Estimates, from a fitted model

# ML-estimated band gap [eV]; ML-estimated melting temperature [K]; ML-estimated Debye temperature [kelvin]
Cs2Pt0.7Pd0.3C2 2.21 1080 166
InGaS2Se0.9O0.1 2.54 1194 228
Ag0.92Li0.08GaP2Se6 1.93 884 187
Ga2Zn3Gd6O15 4.71 1976 394
YSbH4S6 2.30 681 222
Cs2AgBiBr4.27I1.73 2.17 806 129
In0.4Y0.6NaW2O8 4.11 1403 332
NbZrN3 1.55 2245 555